About these data: all values are estimated by a machine-learned model of the named method and are neither calculated nor measured. Some random noise has been added.

What does surrogate hybrid DFT (HSE06) give for the Eb for neutral pair from neutral constituents (> 0 is attractive) of an O–Hf defect pair (O_i–Hf_Si) in diamond cubic Si (Fd-3m, No. 227)? about 1.2 eV.
When Au<sub>Si</sub>-Ge<sub>Si</sub> in Si is treated with surrogate hybrid DFT (HSE06), the pairing energy for neutral pair from neutral constituents (positive if bound) is about 0.0 eV.
Note on Cr on Si's site next to vanadium on Si's site in zinc-blende SiGe (F-43m, an ordered alloy): binding energy (positive if they attract) (between neutral defects) with surrogate hybrid DFT (HSE06) is 1.11 eV.
The table lists the surrogate hybrid DFT (HSE06) incremental interstitial binding energy for a single Mo interstitial trapped by the vacancy-dopant cluster N3V in α-germanium (remark: all defects neutral) as 3.2 eV.
We consider H on Ge's site next to Li on Ge's site in zinc-blende SiGe (F-43m, an ordered alloy), for which the surrogate hybrid DFT (HSE06) binding energy for neutral pair from neutral constituents (> 0 is attractive) is 1.6 eV.
Surrogate hybrid DFT (HSE06) | the Pt_i defect bound to the vacancy-dopant cluster Se3V in diamond-cubic germanium (remark: all defects neutral) | stepwise interstitial binding energy | about 1.93 eV
Modelling N on Ge's site next to interstitial Mn in zinc-blende SiGe (F-43m, an ordered alloy) with surrogate hybrid DFT (HSE06), one finds that the pairing energy (neutral defects, isolated defects minus complex) is about 2.13 eV.
